ML-DFT (r2SCAN) predicts that YMn2Cu3 in P6/mmm has a DOS at EF of 0.522 per eV per atom.